Surrogate-model predictions

Within ML-r2SCAN, migration of interstitial Mn in AlN (space group P63mc) (wurtzite, charge +3) is found to have an activation energy for migration of 2.21 eV.